Estimated by a model fitted to DFT

The Mo-Zn pair (Mo_Ge–Zn_Ge) in hexagonal GeO2 was studied in ML-estimated hybrid DFT (HSE06), where its pair binding energy (Mo_Ge^•• + Zn_Ge^× → (Mo_Ge–Zn_Ge)^••, energy released on pairing) equals 0.81 eV.

Within estimated hybrid DFT (HSE06), the Na-Ni pair (Na_i–Ni_i) in ZnO is found to have a pair binding energy (Fermi level at the conduction band minimum, energy released on pairing) of 0.1 eV.

Within ML-hybrid DFT (HSE06), the Be-Ge pair (Be_Si–Ge_Si) in Si is found to have a pair binding energy (Be_Si′′ + Ge_Si^× → (Be_Si–Ge_Si)′′, energy released on pairing) of -0.01 eV.

Within surrogate hybrid DFT (HSE06), the Nb-W pair (Nb_Hf–W_Hf) in monoclinic HfO2 is found to have a pair binding energy (Nb_Hf^× + W_Hf^× → (Nb_Hf–W_Hf)^×, energy released on pairing) of 0.05 eV.

Within surrogate hybrid DFT (HSE06), the Li-Li pair (Li_Hf–Li_i) in HfZrO4 in Pc, No. 7 (ordered alloy) is found to have a pair binding energy (Li_Hf^• + Li_i^• → (Li_Hf–Li_i)^••, energy released on pairing) of 0.66 eV.

The Mg-Ti pair (Mg_In–Ti_In) in InP was studied in ML-hybrid DFT (HSE06), where its pair binding energy (neutral pair from neutral constituents, energy released on pairing) equals 1.33 eV.

Within surrogate hybrid DFT (HSE06), the O-Ta pair (O_N–Ta_Ga) in GaN is found to have a pair binding energy (neutral pair from neutral constituents, energy released on pairing) of 0.28 eV.

Within estimated hybrid DFT (HSE06), Cl on O's site next to interstitial Cr in anatase TiO2 in I41/amd is found to have a pair binding energy (Cl_O^• + Cr_i^•••• → (Cl_O–Cr_i)^•••••, energy released on pairing) of -0.45 eV.

Within surrogate hybrid DFT (HSE06), As on Si's site next to Cl on C's site in 3C-SiC in F-43m is found to have a pair binding energy (neutral pair from neutral constituents, energy released on pairing) of 0.91 eV.

The Se-Al pair (Se_N–Al_i) in AlN was studied in estimated hybrid DFT (HSE06), where its pair binding energy (Se_N^• + Al_i^× → (Se_N–Al_i)^•, energy released on pairing) equals 0.67 eV.

Within estimated hybrid DFT (HSE06), the Ru-Cr pair (Ru_Ge–Cr_i) in zinc blende SiGe in F-43m, No. 216 (ordered alloy) is found to have a pair binding energy (neutral pair from neutral constituents, energy released on pairing) of 1.11 eV.

Within surrogate hybrid DFT (HSE06), the Al-Ga pair (Al_Cu–Ga_Cu) in cuprite Cu2O is found to have a pair binding energy (Fermi level at the valence band maximum, energy released on pairing) of -4.32 eV.

Within surrogate hybrid DFT (HSE06), the Au-S pair (Au_C–S_C) in C in Fd-3m, No. 227 is found to have a pair binding energy (Au_C′ + S_C^• → (Au_C–S_C)^×, energy released on pairing) of 4.7 eV.

The Ge-Be pair (Ge_La–Be_i) in hexagonal La2O3 in P-3m1, No. 164 was studied in estimated hybrid DFT (HSE06), where its pair binding energy (Ge_La′′′ + Be_i^× → (Ge_La–Be_i)′′′, energy released on pairing) equals 1.23 eV.

Within estimated hybrid DFT (HSE06), the C-La pair (C_N–La_Si) in sinoite (Si2N2O) is found to have a pair binding energy (Fermi level at the conduction band minimum, energy released on pairing) of -1.21 eV.

The Mo-vacancy pair (Mo_Zr–v_O) in monoclinic ZrO2 was studied in ML-predicted hybrid DFT (HSE06), where its pair binding energy (Mo_Zr′ + v_O′ + e⁻ → (Mo_Zr–v_O)′′′, energy released on pairing) equals 1.23 eV.

Within estimated hybrid DFT (HSE06), Se on O's site next to interstitial F in rhombohedral LaAlO3 in R-3c is found to have a pair binding energy (Se_O^••• + F_i^× → (Se_O–F_i)^•••, energy released on pairing) of 2.05 eV.

Zn on In's site next to interstitial Cu in bixbyite In2O3 in Ia-3 was studied in ML-hybrid DFT (HSE06), where its pair binding energy (Fermi level in the middle of the gap, energy released on pairing) equals 1.54 eV.

Within ML-predicted hybrid DFT (HSE06), the B-Ge pair (B_Si–Ge_Si) in zircon (ZrSiO4) is found to have a pair binding energy (neutral pair from neutral constituents, energy released on pairing) of 0.12 eV.

Within ML-estimated hybrid DFT (HSE06), the B-Sb pair (B_Al–Sb_Al) in θ-Al2O3 is found to have a pair binding energy (Fermi level in the middle of the gap, energy released on pairing) of 0.33 eV.

Mg on B's site next to Sb on B's site in h-BN in P63/mmc was studied in ML-hybrid DFT (HSE06), where its pair binding energy (Mg_B′ + Sb_B^•• → (Mg_B–Sb_B)^•, energy released on pairing) equals 2.34 eV.

Within ML-estimated hybrid DFT (HSE06), the B-Sr pair (B_Ga–Sr_Ga) in GaAs is found to have a pair binding energy (neutral pair from neutral constituents, energy released on pairing) of 0.48 eV.

The W-N pair (W_Al–N_i) in AlAs was studied in ML-estimated hybrid DFT (HSE06), where its pair binding energy (Fermi level in the middle of the gap, energy released on pairing) equals 1.18 eV.

The Mg-Ni pair (Mg_Zn–Ni_Zn) in zinc blende ZnS was studied in estimated hybrid DFT (HSE06), where its pair binding energy (Mg_Zn^× + Ni_Zn′ → (Mg_Zn–Ni_Zn)′, energy released on pairing) equals 0.07 eV.